Rough figures, taken from calculations and perturbed at random

Q: What does approximate HSE06 give for C substituting for O immediately neighbouring Mg substituting for Hf in polar orthorhombic HfO2 (remark: the host may rearrange around C_O(+6); C_O(+6) may not be converged)?
A: The fixed-charge binding energy for C_O(+6) + Mg_Hf(-2) → C_O–Mg_Hf(+4) is 2.84 eV.